Estimates for ideal, clean interfaces

{"formula": "P6/mmm AlB2(0001) on R-3c LaAlO3(10-14)", "xc": "ML-estimated r2SCAN+rVV10", "remark": "this method failed a lab check: work of separation", "work of interfacial separation [J/m²]": 1.71}
{"formula": "BaTiO3(110) [P4mm]/CaSnO3(010) [Pnma]", "xc": "ML-estimated r2SCAN+rVV10", "work of interfacial separation [J/m²]": 1.5}
{"formula": "W(111) [Im-3m]/Ba3As2O8(0001) [R-3m]", "xc": "ML-estimated r2SCAN+rVV10", "remark": "this method failed a lab check: work of separation", "work of interfacial separation [J/m²]": 0.81}
{"formula": "interface between Pb(001) and TiC(001)", "xc": "ML-estimated r2SCAN+rVV10", "remark": "this method has passed no lab check, and failed one on pairs that react", "work of separation (WoS) [J/m²]": 1.03}
{"formula": "R-3m RbLaO2(0001) on P41212 TeO2(110)", "xc": "ML-estimated r2SCAN+rVV10", "work of interfacial separation [J/m²]": 0.98}
{"formula": "Hf5Si3(0001) [P6_3/mcm]/CdAs2(100) [I4_122]", "xc": "ML-estimated r2SCAN+rVV10", "remark": "this method failed a lab check: work of separation", "work of interfacial separation [J/m²]": 2.97}
{"formula": "Ti2N(210) [P4_2/mnm]/LaAsTe(001) [Pnma]", "xc": "ML-estimated r2SCAN+rVV10", "remark": "this method failed a lab check: work of separation", "work of interfacial separation [J/m²]": 1.77}
{"formula": "NdSe(100) [Fm-3m]/Mo2N(001) [I4_1/amd]", "xc": "ML-estimated r2SCAN+rVV10", "work of interfacial separation [J/m²]": 2.21}
{"formula": "Pm-3m HoMg(100) on Fm-3m Pt(111)", "xc": "ML-estimated r2SCAN+rVV10", "work of interfacial separation [J/m²]": 4.75}
{"formula": "TaB(111) [Cmcm]/SrSn2As2(0001) [R-3m]", "xc": "ML-estimated r2SCAN+rVV10", "work of interfacial separation [J/m²]": 1.51}
{"formula": "NbSe3(001) [P2_1/m]/FeNi3(100) [Pm-3m]", "xc": "ML-estimated r2SCAN+rVV10", "work of interfacial separation [J/m²]": 2.63}
{"formula": "Ag2F(01-11) [P-3m1]/HfC(100) [Fm-3m]", "xc": "ML-estimated r2SCAN+rVV10", "work of interfacial separation [J/m²]": 1.86}
{"formula": "TiNiSn(110) [F-43m]/SiO2(10-11) [P3_221]", "xc": "ML-estimated r2SCAN+rVV10", "work of interfacial separation [J/m²]": 2.38}
{"formula": "FePt(100) [P4/mmm]/MoS2(0001) [P6_3/mmc]", "xc": "ML-estimated r2SCAN+rVV10", "remark": "this method failed a lab check: work of separation", "work of interfacial separation [J/m²]": 1.54}
{"formula": "PtSi(101) [Pnma]/Mo2B(101) [I4/mcm]", "xc": "ML-estimated r2SCAN+rVV10", "work of interfacial separation [J/m²]": 3.72}
{"formula": "HfGe2(010) [Cmcm]/Bi4Si3O12(100) [I-43d]", "xc": "ML-estimated r2SCAN+rVV10", "remark": "this method failed a lab check: work of separation", "work of interfacial separation [J/m²]": 1.96}
{"formula": "Cmce CoGe2(111) on R32 Ni3S2(01-12)", "xc": "ML-estimated r2SCAN+rVV10", "work of interfacial separation [J/m²]": 2.38}
{"formula": "TaAs(101) [I4_1md]/TlBiTe2(0001) [R-3m]", "xc": "ML-estimated r2SCAN+rVV10", "remark": "this method failed a lab check: work of separation", "work of interfacial separation [J/m²]": 0.68}
{"formula": "LaSn3(100) [Pm-3m]/RuSb2(101) [Pnnm]", "xc": "ML-estimated r2SCAN+rVV10", "remark": "this method failed a lab check: work of separation", "work of interfacial separation [J/m²]": 1.85}
{"formula": "Ag(001) on C(0001) (graphite structure)", "xc": "ML-estimated r2SCAN+rVV10", "remark": "this method failed its lab check", "work of separation (WoS) [J/m²]": 0.45}
{"formula": "Er(0001) [P6_3/mmc]/LaCu2(10-11) [P6/mmm]", "xc": "ML-estimated r2SCAN+rVV10", "work of interfacial separation [J/m²]": 2.29}
{"formula": "LaS(100) [Fm-3m]/Th(111) [Fm-3m]", "xc": "ML-estimated r2SCAN+rVV10", "work of interfacial separation [J/m²]": 1.4}
{"formula": "FeSn(20-21) [P6/mmm]/Hf2Si(101) [I4/mcm]", "xc": "ML-estimated r2SCAN+rVV10", "work of interfacial separation [J/m²]": 3.03}
{"formula": "Fm-3m Ni(100) on Pnma Cd2GeAs4(001)", "xc": "ML-estimated r2SCAN+rVV10", "remark": "this method failed a lab check: work of separation", "work of interfacial separation [J/m²]": 2.21}